Properties predicted by machine learning for real and hypothetical materials (not first-principles results):

Q: What does ML-DFT-r2SCAN give for a neutral vacant titanium site in RhNi₂Ti in No. 123?
A: The change in total cell magnetization due to one vacancy is 1.995 Bohr magnetons.